Properties predicted by machine learning for real and hypothetical materials (not first-principles results)

Within ML-r2SCAN, rhombohedral Ge3InRh4 in R-3m, No. 166 is found to have an intensity reflection coefficient at 450 nm of 48.0 %. Within ML-r2SCAN+rVV10, trigonal As2Ca3Ga2PSr in P-3m1, No. 164 is found to have a C44 of 28.5 GPa. rhombohedral Rb2S4SbY in R-3m, No. 166 was studied in ML-r2SCAN+rVV10, where its ρ equals 3.94 g/cc. Within ML-r2SCAN+rVV10 and r2SCAN, monoclinic AsFO in Cc, No. 9 is found to have a maximum piezoelectric coupling k² for the thickness mode of 20.77 %. Within ML-r2SCAN+U and HSE06, rhombohedral FeNbNi2O6 in R3, No. 146 is found to have a centre of the most intense infrared absorption band of 454 cm-1. Within ML-r2SCAN, cubic Co23Yb6 in Fm-3m, No. 225 is found to have an estimated E_g (with SOC) of 0.00 eV. Within ML-r2SCAN, orthorhombic Ge3RuSc4 in Pmm2, No. 25 is found to have a ρλ product along the best axis of 13.0 ×10⁻¹⁶ Ω m². Within ML-r2SCAN with spin–orbit coupling, orthorhombic ordered Mg0.75Zn0.25Ti2O5 in Pbam, No. 55 is found to have a spin-splitting strength α in the conduction band of 0.0000 eV Å.